Machine-learning estimates for known or invented materials (not calculations):

Mg8AuBi2 (C2/m), (31-1) surface by ML-r²SCAN => adsorption energy of H by r2SCAN -0.3 eV
YCuO2 (P63/mmc), (10-10) surface by ML-r²SCAN => adsorption energy of NH3 by r2SCAN -1.0 eV
Li2MgTc2O6 (P21), (100) surface by ML-RPBE => adsorption energy of H by RPBE -0.1 eV
Zr2BN (Cmcm), (010) surface by ML-RPBE => adsorption energy of S by RPBE -2.6 eV
Ag12Ga7Al2 (P3), (0001) surface by an ML model of the study of adsorption in HSE06 (starting from r2SCAN's structures) => adsorption energy of Cl by HSE06 -0.8 eV
Au15Cu4Ga (P4/mmm), (115) surface by ML-RPBE => adsorption energy of CH3 by RPBE 1.1 eV
iron disilicide (P6422), (11-20) surface by ML-RPBE => adsorption energy of CO by RPBE -1.6 eV
Ag5Al3 (Fmm2), (001) surface by ML-RPBE => adsorption energy of CO by RPBE -0.2 eV
kesterite-type CZTS, (121) surface by an ML model of the study of adsorption in HSE06 (starting from r2SCAN+rVV10's structures) => adsorption energy of O by HSE06 2.1 eV
Zr6PtGa (Pm-3), (111) surface by ML-r²SCAN => adsorption energy of H by r2SCAN -1.2 eV
Ce2AsO2 (I4/mmm), (211) surface by an ML model of the study of adsorption in HSE06 (starting from r2SCAN's structures) => adsorption energy of CO by HSE06 -0.6 eV
Ge2Se5 (P2/c), (011) surface by an ML model of the study of adsorption in HSE06+D4 (starting from r2SCAN+rVV10's structures) => adsorption energy of H by HSE06+D4 0.6 eV
C8H6N4 (P-1), (001) surface by ML-r²SCAN => adsorption energy of H by r2SCAN 0.5 eV
Mn9CrCu4PtO30 (Cm), (112) surface by an ML model of the study of adsorption in HSE06+D4 (starting from r2SCAN's structures) => adsorption energy of OH by HSE06+D4 1.0 eV
Zr2RhLi7 (Cmmm), (010) surface by ML-RPBE => adsorption energy of H by RPBE -0.5 eV
BaMn3O7 (P-1), (001) surface by an ML model of the study of adsorption in HSE06+D4 (starting from r2SCAN's structures) => adsorption energy of NH3 by HSE06+D4 -1.3 eV
Zr3Zn20Ga6 (Fm-3m), (210) surface by ML-RPBE => adsorption energy of CO by RPBE -1.2 eV
RhSn (P213), (100) surface by ML-r²SCAN => adsorption energy of H2O by r2SCAN -0.4 eV
NbNiRu (Amm2), (115) surface by ML-RPBE => adsorption energy of CO by RPBE -1.9 eV
Hf4AuC2Sb (P-6m2), (0001) surface by ML-r²SCAN => adsorption energy of F by r2SCAN -2.9 eV
Sr2ScTi2Pd (Pbam), (011) surface by ML-RPBE => adsorption energy of H by RPBE -0.7 eV
YPdAl3 (Pnma), (121) surface by ML-r²SCAN => adsorption energy of NH3 by r2SCAN -1.1 eV
TiZrCAs (Immm), (011) surface by ML-r²SCAN => adsorption energy of O by r2SCAN -1.3 eV
NiIr (Pmma), (100) surface by ML-RPBE => adsorption energy of H by RPBE -0.5 eV
Mn2IrPtO8 (P63/mcm), (10-10) surface by ML-RPBE => adsorption energy of OH by RPBE 0.9 eV
YRuZn (Pnma), (101) surface by an ML model of the study of adsorption in HSE06+D4 (starting from r2SCAN's structures) => adsorption energy of H by HSE06+D4 -1.1 eV
Sr8Ag2N (C2/m), (100) surface by ML-RPBE => adsorption energy of Cl by RPBE -3.0 eV
Ni3In (P63/mmc), (10-10) surface by ML-r²SCAN => adsorption energy of H2O by r2SCAN -0.4 eV
MgHfC2 (R-3m), (10-14) surface by ML-RPBE => adsorption energy of H by RPBE -1.0 eV
ScHf2N3 (P-3m1), (10-12) surface by an ML model of the study of adsorption in HSE06 (starting from r2SCAN's structures) => adsorption energy of OH by HSE06 -1.8 eV
Y6In4Se15 (P-3), (10-11) surface by ML-r²SCAN => adsorption energy of H by r2SCAN 0.4 eV
La2TiGe2 (Immm), (121) surface by ML-RPBE => adsorption energy of H by RPBE -0.7 eV